ML-r²SCAN gives B3MnRe6 in Fd-3m, No. 227 a resistivity at 300 K of 99 μΩ cm. ML-r²SCAN gives Cu12Si12Ti9V6W4 in Cc, No. 9 a resistivity at 300 K of 110 μΩ cm.